Surrogate-model predictions

ML-estimated r²SCAN+rVV10 run on interface between Mo(110) and B-terminated ScB₂(0001) (aluminium diboride type) (remark: this method has passed no lab check, and failed one on pairs that react) finished: work of separation = 6.11 J/m^2
ML-estimated r²SCAN+rVV10 run on cubic TiRe(100) with a hexagonal V₂AlC(0001) overlayer finished: work of separation = 5.83 J/m^2
ML-estimated r²SCAN+rVV10 run on Im-3m Ir3Ge7(100) on Fm-3m CsF(100) (remark: this method failed a lab check: work of separation) finished: work of separation = 0.47 J/m^2
ML-estimated r²SCAN+rVV10 run on interface between V(110) and YB-terminated YB₂(11−21) (aluminium diboride type) (remark: this method has passed no lab check, and failed one on pairs that react) finished: work of separation = 4.31 J/m^2
ML-estimated r²SCAN+rVV10 run on orthorhombic ZrGe(110) with a cubic Ta(100) overlayer finished: work of separation = 3.47 J/m^2
ML-estimated r²SCAN+rVV10 run on tetragonal Ti₅Si₄(100) with an orthorhombic ZrPtGe(001) overlayer finished: work of separation = 3.71 J/m^2
ML-estimated r²SCAN+rVV10 run on P4/mmm CuAu(101) on R-3m AgInO2(01-12) (remark: this method failed a lab check: work of separation) finished: work of separation = 1.32 J/m^2
ML-estimated r²SCAN+rVV10 run on hexagonal Hf₅Al₃N(0001) with a hexagonal Pt₂B(0001) overlayer finished: work of separation = 5.02 J/m^2
ML-estimated r²SCAN+rVV10 run on interface between Mo(110) and MoSi₂(001) (molybdenum disilicide type) (remark: this method has passed no lab check, and failed one on pairs that react) finished: work of separation = 4.68 J/m^2
ML-estimated r²SCAN+rVV10 run on rhombohedral NaLuS₂(10-14) with a cubic Fe(100) overlayer (remark: this method failed a lab check: work of separation) finished: work of separation = 1.37 J/m^2
ML-estimated r²SCAN+rVV10 run on cubic Na₂O(110) with a rhombohedral InSe(0001) overlayer finished: work of separation = 0.28 J/m^2
ML-estimated r²SCAN+rVV10 run on tetragonal SrNb₄O₆(001) with a hexagonal Co(0001) overlayer finished: work of separation = 1.66 J/m^2